Surrogate-model predictions

Compound	Symmetry	Case	Functional	Fixed-charge binding energy (q = +7) [eV]
monoclinic HfO2	P21/c	single S atom replacing O next to substitutional Y on the Hf site	ML-predicted HSE06	1.9